Predictions of a model fitted to DFT for real and hypothetical materials (not calculations):

cesium gold indium sulfide (CsAuIn<sub>2</sub>S<sub>4</sub>) (P-3m1, #164); ML-r2SCAN+rVV10; electron band mass 0.34 m_e
Rb<sub>3</sub>Sc<sub>3</sub>Po<sub>2</sub>Se<sub>4</sub> (C2/m, #12); ML-r2SCAN; electron band mass 0.84 m_e
TlInO2 (I4/mcm); ML-r2SCAN+rVV10; electron band mass 0.34 m_e
EuPO<sub>2</sub>Cl (P2<sub>1</sub>/m, #11); ML-r2SCAN; electron band mass 1.28 m_e
S<sub>2</sub>O<sub>3</sub>(AsO<sub>4</sub>)<sub>2</sub> (Pnnm, #58); ML-r2SCAN; electron band mass 0.68 m_e
manganese tin chloride (Mn<sub>5</sub>SnCl<sub>12</sub>) (C2/m, #12); ML-r2SCAN+U+rVV10; electron band mass 2.23 m_e
Yb<sub>2</sub>Si<sub>7</sub>GeN<sub>10</sub> (Cc, #9); ML-r2SCAN; electron band mass 2.47 m_e
Se<sub>10</sub>H<sub>8</sub>Y<sub>2</sub>OS<sub>2</sub> (P-1, #2); ML-r2SCAN+rVV10; electron band mass 1.27 m_e
B<sub>2</sub>O<sub>2</sub>S (P-1, #2); ML-r2SCAN; electron band mass 1.21 m_e
magnesium titanium iridium oxide (MgTiIrO<sub>6</sub>) (P-31c, #163); ML-r2SCAN; electron band mass 2.76 m_e
sodium protactinium uranium oxide (Na<sub>2</sub>PaUO<sub>6</sub>) (P2<sub>1</sub>/c, #14); ML-r2SCAN; electron band mass 5.5 m_e
Fr2Ni3Se4 (Fmmm); ML-r2SCAN+rVV10; electron band mass 1.12 m_e
BaSrYNbO6 (P-1); ML-r2SCAN; electron band mass 0.85 m_e
Ca2Ti2O5Br2 (I4/mmm); ML-r2SCAN+rVV10; electron band mass 0.92 m_e
C14H10O2N2Cl2 (P-1); ML-r2SCAN+rVV10; electron band mass 4.9 m_e
Ra<sub>2</sub>SbCl (R-3m, #166); ML-r2SCAN+rVV10; electron band mass 0.41 m_e